Surrogate-model predictions

compound, space group, system, method, remark, result
monoclinic Ga2O3, -, nearest-neighbour pair of P substituting for Ga and an interstitial Fe atom, estimated HSE06, shallow levels aren't counted, transition level above valence band (+3/+2) 2.89 eV
quartz-type GeO2, -, Mg replacing a Ge atom paired with N in place of one O atom, estimated HSE06, -, binding energy for E_F pinned at the host's own trapped hole's level 2.28 eV
bulk 2H-WSe2, -, titanium replacing a tungsten atom next to a vacancy on the tungsten site, ML-estimated HSE06, -, pair binding energy at total charge -1 0.87 eV
MgO, Fm-3m, "Br hopping via vacancies, rock-salt, on O's site, paired with a vacancy of O, charge -1", ML-estimated HSE06, -, migration barrier 5.09 eV
bulk 2H-WS2, -, one P atom in place of a host S atom and the S_i defect on neighbouring sites, estimated HSE06, shallow levels aren't counted, +1/0 level relative to the VBM 0.14 eV
fcc Cu, -, Sb_Cu–V_Cu pair, ML-r2SCAN, -, hopping barrier for long-range diffusion 0.79 eV
alpha-Ge, -, substitutional S on the Ge site immediately neighbouring the Au_Ge substitutional defect, ML-predicted HSE06, -, binding energy of the neutral pair 1.83 eV
4H-SiC, -, nearest-neighbour configuration of an extra Mn atom between lattice sites and one Ga atom in place of a host Si atom, estimated HSE06, -, neutral binding energy 2.66 eV
monoclinic HfO2, -, N on O's site next to Sc on Hf's site, ML-predicted HSE06, -, binding energy for N_O(+5) + Sc_Hf(0) → N_O–Sc_Hf(+5) 1.49 eV
bulk hexagonal BN, -, nearest-neighbor pair of a Cr interstitial and Al substituting for B, surrogate HSE06, -, complex binding energy for total charge 0 2.02 eV
wurtzite GaN, P63mc, F_N-S_N complex, ML-HSE06, -, binding energy at E_F = mid-gap -0.79 eV
wurtzite AlN, -, Ge on the Al sublattice immediately neighbouring the Nb-on-Al substitution, ML-HSE06, -, Fermi-level-dependent binding energy at the conduction band's bottom 0.87 eV
hexagonal La2O3, P-3m1, "vacancy of O next to interstitial vanadium (V, which isn't a vacancy)", surrogate DFT-HSE06, -, association energy (positive = bound) for neutral defects 0.77 eV
sinoite (Si2N2O), -, nearest-neighbour configuration of Na substituting for Si and a single P atom replacing Si, estimated HSE06, -, "complex binding energy, Na_Si(-2) + P_Si(+1) → Na_Si–P_Si(-1) 2.08 eV"
zinc-blende SiGe, -, "Al at a site normally held by Ge in the first coordination shell of the Si vacancy, an ordered alloy", estimated HSE06, -, pair binding energy at total charge -2 0.34 eV
zincite (ZnO), -, interstitial H next to interstitial Ni, ML-predicted HSE06, -, binding energy in the neutral charge state 0.25 eV